Surrogate-model predictions

Crystal; Theory; Remark; Ideal work of separation [J/m²]
Ba2MgWO6 (100) [Fm-3m] deposited on Bi2Al4O9 (001) [Pbam]; surrogate r2SCAN+rVV10; -; 1
I41md NbP(101) on P-1 In4Sn3O12(100); surrogate r2SCAN+rVV10; this method failed a lab check: work of separation; 2.1
CuAlO2 (11-20) [R-3m] deposited on La2Pd2O5 (110) [P42/m]; surrogate r2SCAN+rVV10; -; 1.6
Zr2InN (0001) [P63/mmc] deposited on Sr (10-11) [P63/mmc]; surrogate r2SCAN+rVV10; -; 1.8
KCl (100) [Fm-3m] deposited on LiAlGe (110) [F-43m]; surrogate r2SCAN+rVV10; -; 0.3
BaAg5 (11-21) [P6/mmm] deposited on CdP2 (010) [Pna21]; surrogate r2SCAN+rVV10; this method failed a lab check: work of separation; 1.3
TaTe2 (20-1) [C2/m] deposited on Pt3Si (11-1) [C2/m]; surrogate r2SCAN+rVV10; -; 1.2
Na (110) [Im-3m] deposited on TaGe2 (0001) [P6222]; surrogate r2SCAN+rVV10; -; 1.2
SiO2 (101) [I-42d] deposited on CaSb2O6 (11-20) [P-31m]; surrogate r2SCAN+rVV10; -; 2.7
Imma BaAg2(112) on Cmcm Pd3S(110); surrogate r2SCAN+rVV10; -; 2.6
Ba (110) in contact with La2SiO5 (−101); surrogate r2SCAN+rVV10; this method failed a lab check: a work of adhesion's change between two substrates; 0.7
TaS3 (10-2) [P21/m] deposited on ScAlN2 (010) [Pmc21] [wurtzite (10-10)]; surrogate r2SCAN+rVV10; this method failed a lab check: work of separation; 1.3